Values estimated by a neural network for possibly hypothetical materials (not calculations):

Crystal; Symmetry; Method; Remark; Predicted band-gap energy [eV]
Cr2Rh6Au intermetallic; C2/m, monoclinic; ML-r2SCAN; -; 0.00
Sr3Hg10In intermetallic; Immm, orthorhombic; ML-r2SCAN; -; 0.00
Nd6Ti2Sn8Se6O23; P21; ML-r²SCAN+rVV10; 4f levels left out; 1.46
Ba2In2O5 (barium indium oxide); C2/m, monoclinic; ML-r²SCAN+U; -; 1.90
Sc25Cl6O20F4; P-3m1, trigonal; ML-r2SCAN; -; 0.00
AgMgAlTe3; Cm; ML-r2SCAN; -; 1.33
Ba2Rh4Sn3Sb (barium rhodium tin antimonide); P-4m2, tetragonal; ML-r2SCAN; -; 0.00
Cs2HfIBr5; I4mm; ML-optB86b-vdW; -; 2.58
CaHgCdF6 (calcium mercury cadmium fluoride); P-6, hexagonal; ML-r²SCAN+rVV10; -; 3.08
La10CeY2BeGe9; P63/mmc, hexagonal; ML-r2SCAN; -; 0.00
ordered Ga2.5Sc3.5N7; Cmcm, orthorhombic; ML-r2SCAN; -; 0.04
CrRu4Ga2Al intermetallic; I4mm, tetragonal; ML-r2SCAN; -; 0.00